Read every value below as a machine-learned estimate of what the stated method would give, not as a calculation or measurement. Some random noise has been added.

For reference, the surrogate HSE06 neutral-pair binding energy for N at a site normally held by O and Se on the O sublattice on neighbouring sites in In2O3 (Ia-3) is 0.87 eV.
Turning to one Pt atom in an interstitial position as a nearest neighbour of substitutional Bi on the Ga site in GaAs, the surrogate HSE06 neutral-pair binding energy (positive when the pair is more stable than its separate neutral parts) amounts to about 1.0 eV.
For the neutral-pair binding energy for an extra B atom on the monolayer immediately neighbouring the B adatom in monolayer MoTe2, the surrogate HSE06 value is -0.3 eV.
System: interstitial Fe immediately neighbouring Pt occupying one B site in bulk hexagonal BN; functional: surrogate HSE06; pairing energy (isolated neutral defects minus neutral pair, positive if bound): 2.9 eV.
